Approximate values from a learned model for real and hypothetical materials:

Calculations on monoclinic BaNb<sub>2</sub>O<sub>7</sub>Zn (P2<sub>1</sub>/c) with ML-HSE06 hybrid DFT yield a clamped-ion dielectric permittivity ε(∞) of 4.3.
Calculations on trigonal Au<sub>6</sub>O<sub>4</sub>S<sub>2</sub>Sr<sub>3</sub> (P3m1) with ML-HSE06 hybrid DFT yield a clamped-ion dielectric permittivity ε(∞) of 5.6.
With ML-r²SCAN+U and HSE06, we obtain for NiTeO4·H2O (C2/c) a clamped-ion dielectric permittivity ε(∞) of 3.3.
With ML-r2SCAN meta-GGA, we obtain for LiCd2AlS4 (I-42m) a clamped-ion dielectric permittivity ε(∞) of 4.7.